## MoCu15 (space group P-6m2)
ML-r²SCAN+rVV10 results
formation energy: 0.12 eV per atom